Machine-learning estimates, not calculations

With estimated HSE06, we obtain for the Se_O substitutional defect with the C_Ti substitutional defect as its nearest neighbour in rutile TiO2 (space group P42/mnm) (remark: shallow levels aren't counted) a +2/0 transition level relative to the CBM (downward) of 2.02 eV.